Estimates, from a fitted model

For each compound: ML-estimated static dielectric constant; ML-estimated energy of formation [eV/atom]; ML-estimated thermal conductivity κ [W/(m K)]
CsVSbH12O10: 7.5, -1.29, 0.87
YbScO3: 23, -3.84, 4.31
Na0.6Li0.4Cl: 7.5, -2.13, 2.72
LiHoS2 (P2_1/c): 15, -2.10, 2.76
Sr4Ce3Ru4O18: 22, -2.59, 2.87
RbAg6TaO6: 13, -1.06, 0.67
TbFeSe3: 21, -1.24, 1.30
MgZrNb2Se8: 37, -1.09, 1.40